Q: What does ML-r2SCAN+rVV10 with HSE06 band edges give for Fd-3m Y2Ti2O7(100) on C2/c Nb2O5(001)?
A: The VBM of the film relative to the substrate is 0.0 eV.

Q: What does ML-r2SCAN+rVV10 with HSE06 band edges give for KCuO2(010) [Cmcm] on CdS(111)A [F-43m]?
A: The VBM of the film relative to the substrate is -1.1 eV.

Task: estimate the ML-r2SCAN+rVV10 with HSE06 band edges result for NaHoS2(10-14) [R-3m] on AlGaN2(010) [Pmc2_1] [wurtzite (10-10)] (remark: 4f levels left out).
Answer: VBM of the film relative to the substrate 0.2 eV

Q: What does ML-r2SCAN+rVV10 with HSE06 band edges give for Pnma LaAsTe(001) on Pm-3m SrTiO3(110), fit 4?
A: The VBM of the film relative to the substrate is 3.1 eV.